ferroelectric orthorhombic ZrO2(210) covered by Pt2Si(100) was studied in ML-r²SCAN+rVV10, where its shortest distance across equals 1.69 Å.
BaSnO3(110) covered by Pt3Ge(101), lattice match 2 was studied in ML-r²SCAN+rVV10, where its shortest distance across equals 1.81 Å.
Within ML-r²SCAN+rVV10, MoSe2(0001) covered by LiGa(100) is found to have a shortest distance across of 2.58 Å.
Fm-3m Na2O(110) on I-42d SiO2(101) was studied in ML-r²SCAN+rVV10, where its shortest distance across equals 1.56 Å.
Ba2TiO4(10-1) covered by Ag(100) was studied in ML-r²SCAN+rVV10, where its shortest distance across equals 2.27 Å.
Within ML-r²SCAN+rVV10, Cu2ZnGeSe4(101) covered by SnO2(100) is found to have a shortest distance across of 1.94 Å.
Fm-3m Au(111) on Fm-3m ScN(100) was studied in ML-r²SCAN+rVV10, where its shortest distance across equals 2.37 Å.
Within ML-r²SCAN+rVV10, Mg2GeO4(110) covered by Y3Ge4(001) is found to have a shortest distance across of 2.12 Å.